| Compound | Theory | Work of adhesion W_adh for rigid separation [J m-2] |
|---|---|---|
| monolayer MoS2 on Cd(0001) | ML-r2SCAN+rVV10 | 0.5 |
| monolayer PdS2 on RhTe2 | ML-r2SCAN+rVV10 | 0.3 |
| 1L-PtS2/Sn(101) | ML-r2SCAN+rVV10 | 0.5 |
| 1L-GaSe/Cu3Au(111) | ML-r2SCAN+rVV10 | 0.6 |